# A fitted model's guesses for materials that may not exist

We ran ML-HSE06 + spin-orbit coupling on Mg0.125Zn0.875O/Al0.5625Ga0.4375N on CdO(10−10) (remark: this method failed a lab check) and found that its CBM of Al₀.₅₆₂₅Ga₀.₄₃₇₅N relative to Mg₀.₁₂₅Zn₀.₈₇₅O is 0.55 eV. When In0.625Ga0.375P/In0.4375Al0.5Ga0.0625As0.6875P0.3125 on Ge(110) is calculated with ML-HSE06 + spin-orbit coupling (remark: this method failed a lab check), the CBM of In₀.₄₃₇₅Al₀.₅Ga₀.₀₆₂₅As₀.₆₈₇₅P₀.₃₁₂₅ relative to In₀.₆₂₅Ga₀.₃₇₅P is 0.07 eV. When the In₀.₃₇₅Ga₀.₆₂₅As₀.₇₅P₀.₂₅–Zn₀.₀₆₂₅Mg₀.₉₃₇₅S heterointerface, strained to Ge (110) is calculated with ML-HSE06 + spin-orbit coupling (remark: this method failed a lab check), the CBM of Zn₀.₀₆₂₅Mg₀.₉₃₇₅S relative to In₀.₃₇₅Ga₀.₆₂₅As₀.₇₅P₀.₂₅ is 0.68 eV. When the In₀.₁₈₇₅Ga₀.₈₁₂₅As₀.₆₈₇₅Sb₀.₃₁₂₅–Zn₀.₈₁₂₅Cd₀.₁₂₅Mg₀.₀₆₂₅Te heterointerface, strained to InP (001) is calculated with ML-HSE06 + spin-orbit coupling (remark: this method failed a lab check), the CBM of Zn₀.₈₁₂₅Cd₀.₁₂₅Mg₀.₀₆₂₅Te relative to In₀.₁₈₇₅Ga₀.₈₁₂₅As₀.₆₈₇₅Sb₀.₃₁₂₅ is 1.02 eV. We ran ML-HSE06 + spin-orbit coupling on the Si₀.₃₄₃₇₅Ge₀.₆₅₆₂₅–Hg₀.₂₅Zn₀.₄₃₇₅Cd₀.₃₁₂₅S heterointerface, strained to Si (001) (remark: this method failed a lab check) and found that its CBM of Hg₀.₂₅Zn₀.₄₃₇₅Cd₀.₃₁₂₅S relative to Si₀.₃₄₃₇₅Ge₀.₆₅₆₂₅ is -0.47 eV. When the Si–In₀.₂₅Al₀.₆₂₅Ga₀.₁₂₅As₀.₃₁₂₅Sb₀.₆₈₇₅ heterointerface, strained to ZnS₀.₃₇₅Te₀.₆₂₅ (110) is calculated with ML-HSE06 + spin-orbit coupling (remark: this method failed a lab check), the CBM of In₀.₂₅Al₀.₆₂₅Ga₀.₁₂₅As₀.₃₁₂₅Sb₀.₆₈₇₅ relative to Si is 0.72 eV. When the InSb–In₀.₈₇₅Al₀.₁₂₅As heterointerface, strained to InSb (001) is calculated with ML-HSE06 + spin-orbit coupling (remark: this method failed a lab check), the CBM of In₀.₈₇₅Al₀.₁₂₅As relative to InSb is -0.61 eV. We ran ML-HSE06 + spin-orbit coupling on the Si₀.₀₉₃₇₅Ge₀.₉₀₆₂₅–Si₀.₁₂₅Ge₀.₈₇₅ heterointerface, strained to Si₀.₇₁₈₇₅Ge₀.₂₈₁₂₅ (001) (remark: this method failed a lab check) and found that its CBM of Si₀.₁₂₅Ge₀.₈₇₅ relative to Si₀.₀₉₃₇₅Ge₀.₉₀₆₂₅ is -0.01 eV. When the GaAs₀.₂₅Sb₀.₇₅–GaSb heterointerface, strained to InP (001) is calculated with ML-HSE06 + spin-orbit coupling (remark: this method failed a lab check), the CBM of GaSb relative to GaAs₀.₂₅Sb₀.₇₅ is 0.25 eV. When GaSb/GaAs0.875Sb0.125 on In0.625Al0.375As(001) is calculated with ML-HSE06 + spin-orbit coupling (remark: this method failed a lab check), the CBM of GaAs₀.₈₇₅Sb₀.₁₂₅ relative to GaSb is -0.71 eV. We ran ML-HSE06 + spin-orbit coupling on the Hg₀.₆₈₇₅Mg₀.₃₁₂₅Se₀.₆₂₅Te₀.₃₇₅–CdSe₀.₆₈₇₅Te₀.₃₁₂₅ heterointerface, strained to GaSb (001) (remark: this method failed a lab check) and found that its CBM of CdSe₀.₆₈₇₅Te₀.₃₁₂₅ relative to Hg₀.₆₈₇₅Mg₀.₃₁₂₅Se₀.₆₂₅Te₀.₃₇₅ is 0.46 eV. We ran ML-HSE06 + spin-orbit coupling on InP/In0.4375Al0.5625As0.5P0.5 on AlAs0.5Sb0.5(110) (remark: this method failed a lab check) and found that its CBM of In₀.₄₃₇₅Al₀.₅₆₂₅As₀.₅P₀.₅ relative to InP is 0.36 eV. We ran ML-HSE06 + spin-orbit coupling on the In₀.₆₂₅Al₀.₃₇₅As₀.₈₇₅Sb₀.₁₂₅–AlAs₀.₃₇₅Sb₀.₆₂₅ heterointerface, strained to GaSb (001) (remark: this method failed a lab check) and found that its CBM of AlAs₀.₃₇₅Sb₀.₆₂₅ relative to In₀.₆₂₅Al₀.₃₇₅As₀.₈₇₅Sb₀.₁₂₅ is 0.70 eV. We ran ML-HSE06 + spin-orbit coupling on the GaP–In₀.₅₆₂₅Ga₀.₄₃₇₅As heterointerface, strained to GaAs (001) (remark: this method failed a lab check) and found that its CBM of In₀.₅₆₂₅Ga₀.₄₃₇₅As relative to GaP is -0.44 eV. We ran ML-HSE06 + spin-orbit coupling on the Al₀.₈₇₅Ga₀.₁₂₅Sb–AlAs₀.₁₈₇₅Sb₀.₈₁₂₅ heterointerface, strained to AlSb (001) (remark: this method failed a lab check) and found that its CBM of AlAs₀.₁₈₇₅Sb₀.₈₁₂₅ relative to Al₀.₈₇₅Ga₀.₁₂₅Sb is -0.16 eV. We ran ML-HSE06 + spin-orbit coupling on Al0.5Ga0.5P/In0.3125Ga0.6875P on In0.3125Ga0.6875As0.9375P0.0625(001) (remark: this method failed a lab check) and found that its CBM of In₀.₃₁₂₅Ga₀.₆₈₇₅P relative to Al₀.₅Ga₀.₅P is 0.26 eV. We ran ML-HSE06 + spin-orbit coupling on the In₀.₇₅Al₀.₂₅As₀.₃₇₅Sb₀.₆₂₅–In₀.₈₇₅Al₀.₁₂₅Sb heterointerface, strained to In₀.₈₇₅Al₀.₁₂₅Sb (001) (remark: this method failed a lab check) and found that its CBM of In₀.₈₇₅Al₀.₁₂₅Sb relative to In₀.₇₅Al₀.₂₅As₀.₃₇₅Sb₀.₆₂₅ is 0.26 eV. We ran ML-HSE06 + spin-orbit coupling on the Al₀.₂₅Ga₀.₇₅As–AlP heterointerface, strained to GaAs (001) (remark: this method failed a lab check) and found that its CBM of AlP relative to Al₀.₂₅Ga₀.₇₅As is -0.52 eV. When the InP–Zn₀.₃₁₂₅Cd₀.₆₈₇₅Se₀.₈₇₅Te₀.₁₂₅ heterointerface, strained to Si (001) is calculated with ML-HSE06 + spin-orbit coupling (remark: this method failed a lab check), the CBM of Zn₀.₃₁₂₅Cd₀.₆₈₇₅Se₀.₈₇₅Te₀.₁₂₅ relative to InP is -0.20 eV. We ran ML-HSE06 + spin-orbit coupling on the Si₀.₅₃₁₂₅Ge₀.₄₆₈₇₅–In₀.₂₅Ga₀.₇₅P heterointerface, strained to GaAs (001) (remark: this method failed a lab check) and found that its CBM of In₀.₂₅Ga₀.₇₅P relative to Si₀.₅₃₁₂₅Ge₀.₄₆₈₇₅ is 0.46 eV. We ran ML-HSE06 + spin-orbit coupling on the Si₀.₉₀₆₂₅Ge₀.₀₉₃₇₅–AlAs heterointerface, strained to GaAs (110) (remark: this method failed a lab check) and found that its CBM of AlAs relative to Si₀.₉₀₆₂₅Ge₀.₀₉₃₇₅ is 0.39 eV. When the Hg₀.₆₂₅Cd₀.₃₇₅Te–ZnTe heterointerface, strained to Zn₀.₁₂₅Cd₀.₈₇₅Te (001) is calculated with ML-HSE06 + spin-orbit coupling (remark: this method failed a lab check), the CBM of ZnTe relative to Hg₀.₆₂₅Cd₀.₃₇₅Te is 1.13 eV. When the Hg₀.₁₈₇₅Mg₀.₈₁₂₅Te–Zn₀.₂₅Cd₀.₄₃₇₅Mg₀.₃₁₂₅Te heterointerface, strained to CdTe (001) is calculated with ML-HSE06 + spin-orbit coupling (remark: this method failed a lab check), the CBM of Zn₀.₂₅Cd₀.₄₃₇₅Mg₀.₃₁₂₅Te relative to Hg₀.₁₈₇₅Mg₀.₈₁₂₅Te is -0.04 eV. When ZnSe0.25Te0.75/Zn0.6875Cd0.1875Mg0.125Se on ZnSe0.25Te0.75(001) is calculated with ML-HSE06 + spin-orbit coupling (remark: this method failed a lab check), the CBM of Zn₀.₆₈₇₅Cd₀.₁₈₇₅Mg₀.₁₂₅Se relative to ZnSe₀.₂₅Te₀.₇₅ is -0.60 eV.